Estimated by a model fitted to DFT

Calculations on the Cu-O pair (Cu_Hf–O_i) in monoclinic HfO2 (No. 14) with ML-estimated HSE06 hybrid DFT (remark: shallow levels aren't counted) yield a (-2/-4) CTL above the VBM of 2.99 eV.
With estimated HSE06 hybrid DFT, we obtain for the Be-Li pair (Be_Ti–Li_i) in rutile (TiO2) (remark: shallow levels aren't counted) a (+1/-1) CTL above the VBM of 0.67 eV.
Calculations on the Si-O pair (Si_Hf–O_i) in monoclinic HfZrO4 (No. 7) (an ordered alloy) with ML-predicted HSE06 hybrid DFT (remark: shallow levels aren't counted) yield a (+2/+1) CTL above the VBM of 1.07 eV.
Calculations on an Y-vacancy complex (YGe–VGe) in diamond-cubic Ge (No. 227) with ML-estimated HSE06 hybrid DFT (remark: shallow levels aren't counted) yield a (-1/-2) CTL above the VBM of 0.41 eV.
Calculations on the Te-Be pair (Te_O–Be_i) in α-quartz SiO2 (No. 154) with surrogate HSE06 hybrid DFT (remark: shallow levels aren't counted) yield a (0/-1) CTL above the VBM of 7.55 eV.
Calculations on the C-Zn pair (CP–ZnGa) in 3C-GaP with ML-predicted HSE06 hybrid DFT (remark: shallow levels aren't counted) yield a (-1/-2) CTL above the VBM of 0.34 eV.
Calculations on N on S's site next to interstitial Fe in 2H-WS2 (P63/mmc) with ML-HSE06 hybrid DFT (remark: shallow levels aren't counted) yield a (+1/0) CTL above the VBM of 1.01 eV.
With ML-estimated HSE06 hybrid DFT, we obtain for the Zn-Co pair (Zn_In–Co_i) in bixbyite In2O3 (remark: shallow levels aren't counted) a (+2/+1) CTL above the VBM of 1.15 eV.
With ML-predicted HSE06 hybrid DFT, we obtain for the Zn-vacancy pair (ZnMg–VMg) in periclase (MgO) (remark: shallow levels aren't counted) a (0/-1) CTL above the VBM of 1.21 eV.
Calculations on S on Si's site next to interstitial Ni in diamond cubic Si (Fd-3m) with surrogate HSE06 hybrid DFT (remark: shallow levels aren't counted) yield a (+1/0) CTL above the VBM of 0.68 eV.
Calculations on the Al-Ba pair (AlSi–BaSi) in orthorhombic Si2N2O (No. 36) with surrogate HSE06 hybrid DFT (remark: shallow levels aren't counted) yield a (-1/-2) CTL above the VBM of 2.85 eV.
With ML-HSE06 hybrid DFT, we obtain for a zirconium divacancy (VZr–VZr) in baddeleyite (ZrO2) (remark: shallow levels aren't counted) a (-3/-4) CTL above the VBM of 2.15 eV.
Calculations on the Mo-Si pair (Mo_C–Si_i) in 4H-SiC with ML-predicted HSE06 hybrid DFT (remark: shallow levels aren't counted) yield a (+2/+1) CTL above the VBM of 1.58 eV.
With estimated HSE06 hybrid DFT, we obtain for the Be-O pair (BeZn–OS) in cubic ZnS (remark: shallow levels aren't counted) a (+1/0) CTL above the VBM of 0.22 eV.
Calculations on the Mo-Cu pair (Mo_Ga–Cu_i) in β-Ga2O3 (No. 12) with surrogate HSE06 hybrid DFT (remark: shallow levels aren't counted) yield a (+2/+1) CTL above the VBM of 2.75 eV.
With ML-predicted HSE06 hybrid DFT, we obtain for As on N's site next to Ca on Si's site in beta-Si3N4 (P63/m) (remark: shallow levels aren't counted) a (+3/+1) CTL above the VBM of 0.88 eV.
Calculations on the Si-N pair (Si_As–N_i) in zinc-blende GaAs (No. 216) with ML-estimated HSE06 hybrid DFT (remark: shallow levels aren't counted) yield a (0/-1) CTL above the VBM of 0.94 eV.
With ML-estimated HSE06 hybrid DFT, we obtain for the O-C pair (O_C–C_i) in diamond (C) (remark: shallow levels aren't counted) a (-1/-2) CTL above the VBM of 5.13 eV.
Calculations on the Sc-Ni pair (Sc_Sn–Ni_i) in rutile SnO2 (No. 136) with ML-predicted HSE06 hybrid DFT (remark: shallow levels aren't counted) yield a (+2/+1) CTL above the VBM of 0.52 eV.
Calculations on the N-W pair (NO–WAl) in corundum (Al2O3) with ML-predicted HSE06 hybrid DFT (remark: shallow levels aren't counted) yield a (+1/0) CTL above the VBM of 4.31 eV.
Calculations on the Te-Cr pair (Te_S–Cr_i) in 2H-MoS2 with ML-estimated HSE06 hybrid DFT (remark: shallow levels aren't counted) yield a (+1/0) CTL above the VBM of 1.3 eV.
Calculations on Fe on Ge's site next to a vacancy of Ge in rutile GeO2 (P42/mnm) with estimated HSE06 hybrid DFT (remark: shallow levels aren't counted) yield a (+1/0) CTL above the VBM of 0.8 eV.
Calculations on the Sc-Be pair (Sc_Al–Be_i) in wurtzite AlN with ML-estimated HSE06 hybrid DFT (remark: shallow levels aren't counted) yield a (+2/0) CTL above the VBM of 3.75 eV.
With ML-predicted HSE06 hybrid DFT, we obtain for the Nb-W pair (NbZn–WIn) in monoclinic InGaZnO4 (No. 10) (an ordered alloy) (remark: shallow levels aren't counted) a (+6/+4) CTL above the VBM of 1.57 eV.
Calculations on the vacancy-Co pair (V_O–Co_i) in rhombohedral perovskite LaAlO3 with ML-HSE06 hybrid DFT (remark: shallow levels aren't counted) yield a (+2/+1) CTL above the VBM of 3.49 eV.
Calculations on the Ba-N pair (BaLa–NO) in hexagonal La2O3 (No. 164) with ML-HSE06 hybrid DFT (remark: shallow levels aren't counted) yield a (+1/-1) CTL above the VBM of 2.21 eV.
Calculations on the B-Mg pair (BCe–MgCe) in cubic CeO2 with ML-HSE06 hybrid DFT (remark: shallow levels aren't counted) yield a (+3/+2) CTL above the VBM of 0.42 eV.
Calculations on the Ga-Mg pair (GaP–MgIn) in cubic InP (No. 216) with estimated HSE06 hybrid DFT (remark: shallow levels aren't counted) yield a (+1/0) CTL above the VBM of 0.43 eV.
Calculations on the Re-C pair (Re_Si–C_i) in zircon (ZrSiO4) with ML-predicted HSE06 hybrid DFT (remark: shallow levels aren't counted) yield a (+7/+6) CTL above the VBM of 1.5 eV.
With ML-estimated HSE06 hybrid DFT, we obtain for the N-Ni pair (N_i–Ni_i) in wurtzite GaN (No. 186) (remark: shallow levels aren't counted) a (+2/+1) CTL above the VBM of 0.86 eV.